According to ML-r2SCAN+rVV10 shifted to the HSE06 gap, monoclinic neodymium ditelluride (space group P2_1/c) has an optical absorption edge at 1 μm⁻¹ (direct transitions only) of 1.0 eV.

At the ML-r2SCAN+rVV10 shifted to the HSE06 gap level, monoclinic K2Sc2ZrO6 (space group C2/m) shows an optical absorption edge at 1 μm⁻¹ (direct transitions only) of 6.0 eV.

At the ML-r2SCAN shifted to the HSE06 gap level, orthorhombic NiZn2O3 (space group Immm) shows an optical absorption edge at 1 μm⁻¹ (direct transitions only) of 4.2 eV.

According to ML-r2SCAN shifted to the HSE06 gap, Cu2Th3O8 (space group P-1) has an optical absorption edge at 1 μm⁻¹ (direct transitions only) of 3.4 eV.

At the ML-r2SCAN+rVV10 shifted to the HSE06 gap level, K2Ge3Te6Se2 (space group P-4) shows an optical absorption edge at 1 μm⁻¹ (direct transitions only) of 1.7 eV.

At the ML-r2SCAN shifted to the HSE06 gap level, triclinic K2Sc3U2Te15S6 (space group P-1) shows an optical absorption edge at 1 μm⁻¹ (direct transitions only) of 1.5 eV.

At the ML-r2SCAN+U shifted to the HSE06 gap level, triclinic Na9Mg4Ni2F21 (space group P1) shows an optical absorption edge at 1 μm⁻¹ (direct transitions only) of 7.2 eV.

At the ML-r2SCAN shifted to the HSE06 gap level, GdB5O9 (space group P21/c) shows an optical absorption edge at 1 μm⁻¹ (direct transitions only) of 7.3 eV.

According to ML-r2SCAN shifted to the HSE06 gap, Rb3NpO4(O2) (space group P21/c) has an optical absorption edge at 1 μm⁻¹ (direct transitions only) of 3.2 eV.

At the ML-r2SCAN+U shifted to the HSE06 gap level, CaNd6P6PbO26 (space group P-1) shows an optical absorption edge at 1 μm⁻¹ (direct transitions only) of 6.1 eV.

According to ML-r2SCAN+rVV10 shifted to the HSE06 gap, LaInSn2S5 (space group Cmc21) has an optical absorption edge at 1 μm⁻¹ (direct transitions only) of 1.9 eV.

At the ML-r2SCAN shifted to the HSE06 gap level, orthorhombic InSc2IO8 (space group Cmmm) shows an optical absorption edge at 1 μm⁻¹ (direct transitions only) of 4.2 eV.

At the ML-r2SCAN shifted to the HSE06 gap level, monoclinic Ba2YAlO6 (space group C2/m) shows an optical absorption edge at 1 μm⁻¹ (direct transitions only) of 4.2 eV.

According to ML-r2SCAN shifted to the HSE06 gap, orthorhombic RbCu2H3 (space group Cmcm) has an optical absorption edge at 1 μm⁻¹ (direct transitions only) of 2.8 eV.

According to ML-r2SCAN+rVV10 shifted to the HSE06 gap, monoclinic Zr2H8N10O15 (space group Cc) has an optical absorption edge at 1 μm⁻¹ (direct transitions only) of 4.5 eV.

According to ML-r2SCAN shifted to the HSE06 gap, Na4PuMo4O16 (space group I41/a) has an optical absorption edge at 1 μm⁻¹ (direct transitions only) of 3.9 eV.

At the ML-r2SCAN+rVV10 shifted to the HSE06 gap level, C5H4Ni2Ag3N3 (space group P21/m) shows an optical absorption edge at 1 μm⁻¹ (direct transitions only) of 2.5 eV.

According to ML-r2SCAN shifted to the HSE06 gap, KNaPtF6 (space group P312) has an optical absorption edge at 1 μm⁻¹ (direct transitions only) of 5.4 eV.

According to ML-r2SCAN+rVV10 shifted to the HSE06 gap, orthorhombic K2NbI2Br4 (space group Fmmm) has an optical absorption edge at 1 μm⁻¹ (direct transitions only) of 1.8 eV.

According to ML-r2SCAN+rVV10 shifted to the HSE06 gap, triclinic C18H54B2P2Si4 (space group P-1) has an optical absorption edge at 1 μm⁻¹ (direct transitions only) of 6.9 eV.

According to ML-r2SCAN+rVV10 shifted to the HSE06 gap, monoclinic La2PaN2Te2 (space group C2/m) has an optical absorption edge at 1 μm⁻¹ (direct transitions only) of 1.2 eV.

According to ML-r2SCAN+U shifted to the HSE06 gap, Mg7UO2(GaO4)2(GaO3)2 (space group Pccn) has an optical absorption edge at 1 μm⁻¹ (direct transitions only) of 4.2 eV.

At the ML-r2SCAN+U shifted to the HSE06 gap level, monoclinic KGa3(HSbO4)2(SbO4)2 (space group C2/c) shows an optical absorption edge at 1 μm⁻¹ (direct transitions only) of 4.3 eV.

According to ML-r2SCAN shifted to the HSE06 gap, monoclinic CsInMoWO8 (space group C2/c) has an optical absorption edge at 1 μm⁻¹ (direct transitions only) of 4.6 eV.